Machine-learning estimates for real and hypothetical materials:

We ran an ML model of a dielectric-dependent hybrid+SOC on the β-(Al0.75Ga0.25)2O3/β-(Al0.375Ga0.625)2O3 interface on a (001) β-Ga2O3 substrate (remark: this method failed a lab check) and found that its electron barrier from the first layer into the second is -0.64 eV.
When the Sr0.5Pb0.5TiO3/AgTaO3 interface on a (001) BiScO3 substrate is calculated with an ML model of a dielectric-dependent hybrid+SOC (remark: this method failed a lab check), the electron barrier from the first layer into the second is 0.23 eV.
When β-Al0.75In0.25GaO3/β-Al0.75Ga1.25O3 on β-In0.25Ga1.75O3(001) is calculated with an ML model of a dielectric-dependent hybrid+SOC (remark: this method failed a lab check), the electron barrier from the first layer into the second is 0.14 eV.
When the PbSnO3/Y0.5Bi0.5ScO3 interface on a (001) Ba0.5Pb0.5Hf0.25Sn0.75O3 substrate is calculated with an ML model of a dielectric-dependent hybrid+SOC (remark: this method failed a lab check), the electron barrier from the first layer into the second is 1.29 eV.
We ran an ML model of a dielectric-dependent hybrid+SOC on Ca0.5Pb0.5Zr0.5Hf0.5O3/Ba0.5Sr0.5Hf0.25Sn0.75O3 on KTaO3(001) (remark: this method failed a lab check) and found that its electron barrier from the first layer into the second is -0.92 eV.
We ran an ML model of a dielectric-dependent hybrid+SOC on NaTa0.75Sb0.25O3/PbTiO3 on SrTiO3(001) (remark: this method failed a lab check) and found that its electron barrier from the first layer into the second is -0.73 eV.
We ran an ML model of a dielectric-dependent hybrid+SOC on the YInO3/Sr0.5Ca0.5ZrO3 interface on a (001) BiScO3 substrate (remark: this method failed a lab check) and found that its electron barrier from the first layer into the second is 0.44 eV.
We ran an ML model of a dielectric-dependent hybrid+SOC on the β-Ga2O3/β-(Al0.125Ga0.875)2O3 interface on a (001) β-In0.25Ga1.75O3 substrate (remark: this method failed a lab check) and found that its electron barrier from the first layer into the second is 0.17 eV.
We ran an ML model of a dielectric-dependent hybrid+SOC on the KTa0.75Nb0.25O3/SrZrO3 interface on a (001) KNbO3 substrate (remark: this method failed a lab check) and found that its electron barrier from the first layer into the second is 2.14 eV.
When the SrHfO3/YLuO3 interface on a (001) NdScO3 substrate is calculated with an ML model of a dielectric-dependent hybrid+SOC (remark: this method failed a lab check), the electron barrier from the first layer into the second is 0.94 eV.
When La0.5Bi0.5ScO3/SrSnO3 on YInO3(001) is calculated with an ML model of a dielectric-dependent hybrid+SOC (remark: this method failed a lab check), the electron barrier from the first layer into the second is -0.87 eV.
When AgNbO3/YScO3 on SrTiO3(001) is calculated with an ML model of a dielectric-dependent hybrid+SOC (remark: this method failed a lab check), the electron barrier from the first layer into the second is 3.71 eV.
We ran an ML model of a dielectric-dependent hybrid+SOC on the NaNbO3/Ba0.5Sr0.5GeO3 interface on a (001) LSAT substrate (remark: this method failed a lab check) and found that its electron barrier from the first layer into the second is -1.42 eV.
We ran an ML model of a dielectric-dependent hybrid+SOC on β-Al0.25Ga1.75O3/β-Al0.25In0.5Ga1.25O3 on β-Al0.25Ga1.75O3(−201) (remark: this method failed a lab check) and found that its electron barrier from the first layer into the second is -0.27 eV.
When the BaHf0.75Ti0.25O3/CaHfO3 interface on a (001) PrScO3 substrate is calculated with an ML model of a dielectric-dependent hybrid+SOC (remark: this method failed a lab check), the electron barrier from the first layer into the second is 1.94 eV.
When SrHfO3/Ca0.5Pb0.5ZrO3 on BaSnO3(001) is calculated with an ML model of a dielectric-dependent hybrid+SOC (remark: this method failed a lab check), the electron barrier from the first layer into the second is -0.56 eV.